# Neural-network predictions for known or invented materials

## crystalline Mo3HfC4 on amorphous Al2O3
ML-DFT (r2SCAN) results
remark: a learned potential made the glass
unrelaxed W_sep: 1.17 J m-2

## AgRu on amorphous HfSiO4
ML-DFT (r2SCAN) results
remark: a learned potential made the glass
unrelaxed W_sep: 0.35 J m-2

## Al2O3 with an InZr metal gate, with 4.5 interfacial O atoms per nm²
ML-DFT (r2SCAN) results
remark: a learned potential made the glass
unrelaxed W_sep: 2.55 J m-2

## Al2O3 with a VSb3 metal gate, with 7 interfacial O atoms per nm²
ML-DFT (r2SCAN) results
remark: a learned potential made the glass
unrelaxed W_sep: 1.82 J m-2

## ZnAl on amorphous HfO2
ML-DFT (r2SCAN) results
remark: a learned potential made the glass
unrelaxed W_sep: 1.84 J m-2

## largely disordered Tc3Pb on amorphous HfO2
ML-DFT (r2SCAN) results
remark: a learned potential made the glass
unrelaxed W_sep: 0.98 J m-2

## ZrO2 with a crystalline Tc metal gate
ML-DFT (r2SCAN) results
remark: a learned potential made the glass
unrelaxed W_sep: 2.41 J m-2

## Al2O3 with a Si metal gate
ML-DFT (r2SCAN) results
remark: a learned potential made the glass
unrelaxed W_sep: 1.81 J m-2

## Al2O3 with an Os3Ti metal gate
ML-DFT (r2SCAN) results
remark: a learned potential made the glass
unrelaxed W_sep: 2.54 J m-2

## HfO2 with an IrMg metal gate
ML-DFT (r2SCAN) results
remark: a learned potential made the glass
unrelaxed W_sep: 2.73 J m-2

## Al2O3 with a crystalline W3TiN4 metal gate, with 2 interfacial O atoms per nm²
ML-DFT (r2SCAN) results
remark: a learned potential made the glass
unrelaxed W_sep: 2.77 J m-2

## SiO2 with a crystalline MoPd metal gate
ML-DFT (r2SCAN) results
remark: a learned potential made the glass
unrelaxed W_sep: 1.00 J m-2

## SiO2 with a Ta3Be metal gate
ML-DFT (r2SCAN) results
remark: a learned potential made the glass
unrelaxed W_sep: 2.50 J m-2

## Ta3Lu on amorphous Al2O3
ML-DFT (r2SCAN) results
remark: a learned potential made the glass
unrelaxed W_sep: 3.41 J m-2

## HfSiO4 with a crystalline VN metal gate
ML-DFT (r2SCAN) results
remark: a learned potential made the glass
unrelaxed W_sep: 1.06 J m-2

## Al3Ga on amorphous HfO2
ML-DFT (r2SCAN) results
remark: a learned potential made the glass
unrelaxed W_sep: 1.98 J m-2

## Rh3Mg on amorphous HfO2 with 7 O/nm² between them
ML-DFT (r2SCAN) results
remark: a learned potential made the glass
unrelaxed W_sep: 3.49 J m-2

## HfO2 with a crystalline Cr3Al metal gate
ML-DFT (r2SCAN) results
remark: a learned potential made the glass
unrelaxed W_sep: 2.73 J m-2

## AgGa on amorphous ZrO2
ML-DFT (r2SCAN) results
remark: a learned potential made the glass
unrelaxed W_sep: 0.66 J m-2

## Al2O3 with a MgZn metal gate
ML-DFT (r2SCAN) results
remark: a learned potential made the glass
unrelaxed W_sep: 1.59 J m-2

## largely disordered Mg3Zr on amorphous HfO2 with 2 O/nm² between them
ML-DFT (r2SCAN) results
remark: a learned potential made the glass
unrelaxed W_sep: 3.10 J m-2

## SiO2 with a largely disordered LuY metal gate
ML-DFT (r2SCAN) results
remark: a learned potential made the glass
unrelaxed W_sep: 4.20 J m-2

## Al2O3 with a crystalline Mo3HfN4 metal gate
ML-DFT (r2SCAN) results
remark: a learned potential made the glass
unrelaxed W_sep: 1.67 J m-2

## SiO2 with a crystalline TaZrN2 metal gate
ML-DFT (r2SCAN) results
remark: a learned potential made the glass
unrelaxed W_sep: 0.64 J m-2